formula  method  γ_int [J/m²]
ZrPt₃/AlN (0001) Schottky contact  ML-r2SCAN  1.95
NbCrN on diamond(110)  ML-r2SCAN  3.42
NbSn2 on InGaAs2(001)  ML-r2SCAN  0.79
NbGe₂/ZnSe (001) Schottky contact  ML-r2SCAN  1.13
TaPd₃/CdSe (101̄0) Schottky contact  ML-r2SCAN  0.80
MoP/SiGe (100) Schottky contact  ML-r2SCAN  1.42
PtSn₂/CdSe (101̄0) Schottky contact  ML-r2SCAN  0.65
TaPd₃/InAlP₂ (001) Schottky contact  ML-r2SCAN  0.49
PtPb4 on Si(110)  ML-r2SCAN  0.58
ZrPt₃/3C-SiC (100) Schottky contact  ML-r2SCAN  1.17
Sc₃CoC₄/GaP (100) Schottky contact  ML-r2SCAN  -0.28
LaGa2 on InAlAs2(001)  ML-r2SCAN  -0.24
ZrW₂/AlGaSb₂ (001) Schottky contact  ML-r2SCAN  0.56
OsO₂/diamond (110) Schottky contact  ML-r2SCAN  3.08
Zr/6H-SiC (0001) Schottky contact  ML-r2SCAN  -0.41
Zr₂Pd/Ge (110) Schottky contact  ML-r2SCAN  -0.41
Ti3Au on Si(110), with segregated S  ML-r2SCAN  -0.29
RuGa/AlP (001) Schottky contact  ML-r2SCAN  0.85
Nb₃Se₄/Si (110) Schottky contact  ML-r2SCAN  1.00
LaZn₄/AlAs (001) Schottky contact  ML-r2SCAN  0.00
Pd₃B/ZnS (001) Schottky contact  ML-r2SCAN  1.03
Hf5Si3 on SiGe(001)  ML-r2SCAN  0.94
Nb₃Au/InP (100) Schottky contact  ML-r2SCAN  -0.05
GdB₆/6H-SiC (0001) Schottky contact  ML-r2SCAN  2.25